These calculated values have been blurred a little, so none is exact

Crystal  Case  Method  Remark  Transition level (-2/-4) above Ev [eV]
alpha-Al2O3  nearest-neighbor Mg_Al–Si_Al pair  approximate HSE06  some electrons of Mg_Al–Si_Al(-4) may be the host's own  8.3